ML-r²SCAN+U gives triclinic ZrNi$_4$Sn$_{14}$O$_{20}$ (P$\bar{1}$) a maximum magnetic moment on an individual atom of 1.55 Bohr magnetons.